# Properties predicted by machine learning for real and hypothetical materials

Fe2CuMg2 (R-3m, rhombohedral) was studied in ML-DFT (r2SCAN), where its interband part of Im ε(ω) at a photon energy of 5 eV equals 5.16.
Bi2WRuO8 (Cmmm) (at 300 K) was studied in ML-r2SCAN+U, where its κL at 100 nm grain size equals 3.30 W m⁻¹ K⁻¹.